KZn4P5O in P21/c
functional: ML-hybrid DFT (HSE06)
estimated least direct gap: 2.00 eV

Sr4BiI5 in C2/m, No. 12
functional: ML-hybrid DFT (HSE06)
estimated least direct gap: 1.97 eV

CdSnV2WO11 in Pc
functional: ML-DFT (r2SCAN)
estimated least direct gap: 2.73 eV

Sc2Te6Se6Br3Cl3 in R-3c
functional: ML-r²SCAN+rVV10
estimated least direct gap: 1.28 eV

LiTlZn2O4 in I-42m, No. 121
functional: ML-DFT (r2SCAN)
estimated least direct gap: 0.74 eV

CsTlMgSnO4 in R3c, No. 161
functional: ML-DFT (r2SCAN)
estimated least direct gap: 3.50 eV

Hg3HfSe2F6 in P-3m1, No. 164
functional: ML-DFT (r2SCAN)
estimated least direct gap: 3.87 eV

BaSr2CaI4Cl4 in Ibam, No. 72
functional: ML-hybrid DFT (HSE06)
estimated least direct gap: 4.85 eV

LaCeO2Te in I4mm
functional: ML-DFT (r2SCAN)
estimated least direct gap: 0.66 eV

Pb2OICl in Cmme, No. 67
functional: ML-r²SCAN+rVV10
estimated least direct gap: 2.60 eV

AuBiTeO6 in C2/m
functional: ML-hybrid DFT (HSE06)
estimated least direct gap: 2.47 eV

Li3MnO2F2 in Cc, No. 9
functional: ML-hybrid DFT (HSE06)
estimated least direct gap: 3.64 eV

Sr2CdSi2HgTe4Se4 in Ama2, No. 40
functional: ML-DFT (r2SCAN)
estimated least direct gap: 1.44 eV

Rb2Cd2Si2S7 in C2/c, No. 15
functional: ML-hybrid DFT (HSE06)
estimated least direct gap: 3.72 eV

Cs7AgPb8 in Pa-3, No. 205
functional: ML-r²SCAN+rVV10
estimated least direct gap: 1.06 eV

Na4CoSnO6 in C2
functional: ML-r²SCAN+U
estimated least direct gap: 1.77 eV

C8H6MnCl2P4 in Cmcm, No. 63
functional: ML-hybrid DFT (HSE06)
estimated least direct gap: 3.63 eV

Sr3Sc2Bi4 in C2/m, No. 12
functional: ML-r²SCAN+rVV10
estimated least direct gap: 0.41 eV

KTcO4 in Pnma, No. 62
functional: ML-DFT (r2SCAN)
estimated least direct gap: 3.90 eV

orthorhombic RbH2AsO4
functional: ML-hybrid DFT (HSE06)
estimated least direct gap: 6.14 eV

LaInSeS2 in C2/m, No. 12
functional: ML-r²SCAN+rVV10
estimated least direct gap: 1.59 eV

K3Y3ZrS8 in R-3m, No. 166
functional: ML-hybrid DFT (HSE06)
estimated least direct gap: 2.84 eV

BaCa2MoO6 in P-1, No. 2
functional: ML-r²SCANh
estimated least direct gap: 3.54 eV

Bi12Te2Se15S7 in P-1, No. 2
functional: ML-r²SCAN+rVV10
estimated least direct gap: 1.10 eV